a-As15Te21S47Ag17
functional: ML-r²SCAN with HSE06's shift
remark: a learned potential made the glass; this method failed a lab check
predicted Tauc gap: 0.9 eV

monoclinic Na4 O6 Se1 Zn1 (C2, monoclinic)
functional: ML-DD-RSH-CAM with spin-orbit coupling
predicted band gap: 5.6 eV

a-Sb22Ge12Se66
functional: ML-r²SCAN+rVV10
remark: a learned potential made the glass
Young's modulus: 17 GPa

Fm-3m YB12(110) deposited on Pm-3m LaAlO3(100)
functional: ML-r²SCAN+rVV10 with HSE06 band edges
remark: this method failed a lab check
electron barrier: 1.0 eV

NbZrGa2 (P4/mmm)
functional: ML-DFT (r2SCAN)
plasma frequency: 5.6 eV

monoclinic Cu1 H1 O5 Te1 Tl1 (P2_1/m, monoclinic)
functional: ML-DFT (r2SCAN)
mean electron mass: 4 electron masses

film of P0.7Ta0.3O2.5 on single-layer MoTe2
functional: ML-r²SCAN with hybrid band edges
remark: a learned potential made the glass; this method failed a lab check
electron barrier: 0.8 eV

rhombohedral As3 N2 Zr5 (R-3m, rhombohedral)
functional: ML-hybrid DFT (HSE06)
predicted band gap: 0.0 eV